Neural-network predictions.

According to ML-r2SCAN+rVV10, Ta9La5Te13Se10 (Cmmm, #65) (remark: probably metallic, and in good metals electrons carry most of the heat) has an amorphous limit of the lattice thermal conductivity of 0.423 W m⁻¹ K⁻¹.